ML-DFT-r2SCAN predicts that CdSe$_5$Zn$_4$ (P3m1) has a lattice contribution to the thermal conductivity at room temperature (directional average, single isotope per element, r2SCAN + BTE) of 6.9 W/m·K.